crystal & space group & system & functional & remark & result \\
\hline
Tl2TeO4 & P4_2/mbc, No. 135 & - & ML-DFT (r2SCAN) & - & estimated band gap 2.12 eV \\
potassium tetrabromozincate & Fd-3m, No. 227 & - & ML-DFT (r2SCAN) & - & electronic permittivity by r2SCAN 2.75 \\
PbMg7Zn4O12(01-12) surface & P3m1, No. 156 & from the bulk band edges & ML-DFT (r2SCAN) & - & ionization energy 3.98 eV \\
a-Pb0.56Y0.37Sc0.07O1.22 & - & - & ML-r2SCAN+rVV10 & a learned potential made the glass & formation energy -2.40 eV/atom \\
Dy2HgS4 & Pnma, No. 62 & - & ML-DFT (r2SCAN) & - & electronic permittivity 6.12 \\
I4/mmm La2BiO2(101)/R-3m cesium oxide (0001) interface, fit 2 & - & - & ML-r2SCAN+rVV10 & this method failed a lab check & work of separation 0.47 J/m² \\
Na3NO4 & Pbca & - & ML-DFT (r2SCAN) & without LO-TO splitting & highest zone-center phonon 1207 cm⁻¹ \\
Sb3Zr on zirconia & - & - & ML-DFT (r2SCAN) & a learned potential made the glass; this method failed a lab check & effective work function 4.25 eV \\
ML zirconium diselenide/indium(001) interface & - & - & ML-r2SCAN+rVV10 with HSE06 band edges & this method failed a lab check & electron barrier 0.24 eV \\
I-42d silver aluminum telluride (110)/Pnma La2TiO5(100) heterostructure, fit 2 & - & - & ML-r2SCAN+rVV10 with HSE06 band edges & - & valence offset (film less substrate) 2.67 eV \\
ML zirconium trisulfide/Pt3Sn(111) interface & - & - & ML-r2SCAN+rVV10 & - & unrelaxed work of separation 0.86 J/m² \\
Sr2Ca4As3F2 & I4/mmm & - & ML-DFT (r2SCAN) & - & plasma frequency 1.76 eV \\
Sm2SiO4Te & Pbcm, No. 57 & - & ML-DFT (r2SCAN) & - & shear modulus 59 GPa \\
Sn3AsO5F7 & P212121 & at 300 K & ML-DFT (r2SCAN) & - & isotopically pure lattice thermal conductivity 2.02 W/(m K) \\
YSn3 on Ge(111) & - & - & ML-r2SCAN with HSE06 band edges & this method failed a lab check & electron barrier 0.39 eV \\
Ca2PdPt2 & C2/c & neutral Pt vacancy, Pt-rich & ML-DFT (r2SCAN) & - & formation energy 1.77 eV \\
β-Al0.25In0.25Ga1.5O3–β-Ga0.5Al1.5O3 heterointerface (substrate: β-Al0.5In0.25Ga1.25O3(010)) & - & - & an ML model of a dielectric-dependent hybrid with spin–orbit coupling & this method failed a lab check & electron barrier from the first layer into the second 1.44 eV \\
K2PuHfSe4 & P2/m, No. 10 & - & ML-r2SCAN+rVV10 & - & plasma frequency 1.62 eV \\
MgBe3V2Ga2N8(10-17) surface & R3m, No. 160 & from the bulk band edges & ML-hybrid DFT (HSE06) & - & ionization energy 5.62 eV \\
strontia & Fm-3m, No. 225 & F_O & ML-DD-RSH-CAM & further charges may be stable & transition level above valence band (+1/0) 6.17 eV \\
Pnma Ca2Si(001) on Pnma Ca2Ge(001) & - & - & ML-r2SCAN+rVV10 & this method failed a lab check & work of separation 1.38 J/m² \\
bismuth & R-3m, No. 166 & dilute limit of Al doping & ML-r2SCAN+rVV10 & - & heat of solution from its element 0.83 eV \\
Sr2Hf3MgCu2 & I-4m2, No. 119 & - & ML-DFT (r2SCAN) & - & bulk modulus 45.6 GPa \\
Sr0.5Pb0.5Zr0.5Sn0.5O3–BaTi0.5Zr0.5O3 heterointerface (substrate: SrTiO3(001)) & - & - & an ML model of a dielectric-dependent hybrid with spin–orbit coupling & this method failed a lab check & electron barrier from the first layer into the second -0.87 eV \\
BeCo3MoIrPd6 & C2/m & - & ML-DFT (r2SCAN) & - & estimated band gap 0.00 eV \\
chromium(110)/yttrium fluoride (001) (β-YF3 type) stack & - & - & ML-r2SCAN+rVV10 with HSE06 band edges & - & electron barrier 3.56 eV \\
Na4US5 & I4/m & (110) surface, from the bulk band edges & ML-DFT (r2SCAN) & - & ionization energy 5.04 eV \\
Ba3Pd2Si3 & Cmcm, No. 63 & - & ML-r2SCAN+rVV10 & - & shear modulus 17.2 GPa \\
InAs/In0.1875Al0.75Ga0.0625As0.25Sb0.75 on InAs(001) & - & - & ML-HSE06 with spin–orbit coupling & this method failed a lab check & electron barrier from the first layer into the second 1.35 eV \\
WCo2Zn & P4/mmm & (113) surface & ML-RPBE & - & adsorption energy of H by RPBE -0.63 eV \\
indium arsenide–In0.4375Al0.5625As0.875Sb0.125 heterointerface (substrate: GaSb(001)) & - & - & ML-HSE06 with spin–orbit coupling & this method failed a lab check & electron barrier from the first layer into the second 0.68 eV \\
lanthanum monoselenide/AlGaN2(000-1) metal-semiconductor junction & - & - & ML-r2SCAN with HSE06 band edges & this method failed a lab check & electron barrier 2.37 eV \\